Q: What does ML-r²SCAN give for SrRhTa (I4mm)?
A: The plasma energy is 3.30 eV.